ML-r2SCAN+rVV10 predicts that Cs2NaTaTe4 (#4) has an electron effective mass m* of 1.40 m_e.
ML-r2SCAN+U+rVV10 gives TlSnMgH6 (#149) an electron effective mass m* of 0.44 m_e.
ML-r2SCAN+U gives MnCO3 (#15) an electron effective mass m* of 2.06 m_e.
ML-HSE06 with spin-orbit coupling where it matters, over all directions predicts that SrGeCO5 (#14) (carriers: electrons) has an electron effective mass m* of 0.57 m_e.
ML-r2SCAN+rVV10 predicts that Cs6Tl2Hg3Se2Br14 (Immm) has an electron effective mass m* of 0.35 m_e.
ML-r2SCAN predicts that CuBiScO4 (#74) has an electron effective mass m* of 3.6 m_e.
ML-r2SCAN gives K9Sc5U6In4N24 (#15) an electron effective mass m* of 7.7 m_e.
ML-r2SCAN predicts that CdIr2Se4 (Cmcm) has an electron effective mass m* of 0.51 m_e.
ML-r2SCAN+rVV10 gives C13H9NOS (#4) an electron effective mass m* of 5.8 m_e.
ML-r2SCAN+rVV10 gives CsPuInH2Cl9 (#217) an electron effective mass m* of 23.4 m_e.
ML-HSE06 with spin-orbit coupling where it matters gives K2Mg3S4 (#13) an electron effective mass m* of 0.32 m_e.
ML-r2SCAN gives Y4N2S3 (#12) an electron effective mass m* of 0.92 m_e.
ML-r2SCAN+rVV10 predicts that LiInGaP2H3S10 (#5) has an electron effective mass m* of 0.83 m_e.
ML-r2SCAN predicts that Eu2MgSiWS6O2 (#12) has an electron effective mass m* of 2.9 m_e.
ML-r2SCAN+rVV10 gives C18H22CoN4O16 (#2) an electron effective mass m* of 6.4 m_e.
ML-r2SCAN, without spin-orbit coupling, over all directions predicts that PbCd16Be7O24 (#6) has an electron effective mass m* of 0.36 m_e.